Surrogate-model predictions

compound, system, functional, result
cubic GaSb, carbon–indium complex (CSb–InGa), ML-predicted HSE06, "association energy (> 0 is attractive) for n-type limit, EF = Ec 0.18 eV"
m-ZrO2, lutetium–nickel complex (Lu_Zr–Ni_i), estimated HSE06, association energy (> 0 is attractive) for Lu_Zr^{-} + Ni_i^{3+} ⇌ (Lu_Zr-Ni_i)^{2+} 0.83 eV